Estimates, from a fitted model

Columns: ML-estimated formation enthalpy [eV per atom]; ML-estimated volume per atom [Å³]; ML-estimated melting point [K]; ML-estimated Debye temperature Θ_D [kelvin]; ML-estimated linear thermal expansion coefficient [ppm/K]
NbCa2Br9: -1.66 32.0 717 142 27.4
Nb5P3 (space group Pnma): -0.94 15.60 2463 456 8.4
TeCl: -0.36 31.0 447 145 31.3
Cs2NaTbCl6: -2.50 31.1 1085 190 33.6
LuGe (space group Pnma): -0.89 21.1 1993 291 11.9
TmMnGe2: -0.59 17.89 1432 291 14.5
In0.11Ga1.89O3 (space group C2/m): -2.24 10.62 1972 538 5.7
PbNa2O2: -1.40 17.03 1014 251 22.8
BRh2 (space group Fd-3m): -0.26 11.49 1628 374 9.8
BiS0.3Se0.7I: -0.37 31.4 799 130 22.0
BiAu3: 0.03 19.64 911 139 17.4
MoMgS4: -0.84 22.8 1099 264 13.6
Co6Al19Y2: -0.45 15.24 1502 550 12.0
La7Mg3: -0.10 33.6 970 170 12.3
MnN4V2: -0.74 10.60 1782 576 7.9
Cu2Sc2S5 (space group Pna21): -1.37 18.60 1385 342 11.1